Properties predicted by machine learning for known or invented materials (not calculations).

intermetallic Zr$_{6}$InSn [P4/mmm, #123]
functional: ML-r2SCAN meta-GGA
volume-normalised absorption cross-section of a small spherical particle in water over 400–700 nm: 14.9 μm²/μm³